Within ML-PBEsol, a (133) slab of Ca2MgAlBiO6 [Cmmm, #65] is found to have a surface energy of 0.80 J/m².